Estimates for ideal, clean interfaces

formula  functional  remark  result
P63/mcm Ta5N6(10-10) on Pm-3m YAg(110)  ML-r2SCAN+rVV10  -  work of separation per unit area 3.2 J/m^2
tetragonal CaGeN₂ (001)/trigonal CaMg₂Sb₂ (0001) interface  ML-r2SCAN+rVV10  -  work of separation per unit area 1.4 J/m^2
P63/mmc Ti3Al(10-10) on I-42m Ag2BaGeS4(110)  ML-r2SCAN+rVV10  this method failed a lab check: work of separation  work of separation per unit area 2.5 J/m^2
orthorhombic Ru₂Si (001)/cubic LaS (100) interface  ML-r2SCAN+rVV10  -  work of separation per unit area 2.4 J/m^2
tetragonal BaNb₇O₉ (001)/cubic BaMoO₃ (111) interface  ML-r2SCAN+rVV10  -  work of separation per unit area 1.8 J/m^2
Fe(110) on NbN(110) (rock salt structure)  ML-r2SCAN+rVV10  this method has passed no lab check, and failed one on pairs that react  interface separation energy 4 J/m^2
cubic MgCu₂ (110)/cubic Li (110) interface  ML-r2SCAN+rVV10  -  work of separation per unit area 2.1 J/m^2
P63/mmc Re(10-10) on Pbam Y4C5(010)  ML-r2SCAN+rVV10  -  work of separation per unit area 4 J/m^2
Fm-3m ScSb(100) on Im-3m Ir3Ge7(100)  ML-r2SCAN+rVV10  -  work of separation per unit area 1.3 J/m^2
W (110) (Im3̄m)/cubic NdSb (100) interface  ML-r2SCAN+rVV10  -  work of separation per unit area 2.4 J/m^2
Ta₂Si (101) (CuAl2 structure) covered by Ir (001)  ML-r2SCAN+rVV10  this method has passed no lab check, and failed one on pairs that react  interface separation energy 5.8 J/m^2
cubic LaMg (100)/SiO₂ (001) (P4₁2₁2) interface  ML-r2SCAN+rVV10  this method failed a lab check: work of separation  work of separation per unit area 2.9 J/m^2
orthorhombic PtSi (011)/orthorhombic PdGe (011) interface  ML-r2SCAN+rVV10  -  work of separation per unit area 2.7 J/m^2
Pnma Ca2Sn(001) on P4/nmm LaCuOSe(101)  ML-r2SCAN+rVV10  -  work of separation per unit area 1.1 J/m^2
tetragonal CoPt (001)/tetragonal ZnGeP₂ (100) interface  ML-r2SCAN+rVV10  this method failed a lab check: work of separation  work of separation per unit area 2.9 J/m^2
cubic NiSi₂ (111)/TaN (101̄0) (P6̄2m) interface  ML-r2SCAN+rVV10  -  work of separation per unit area 3 J/m^2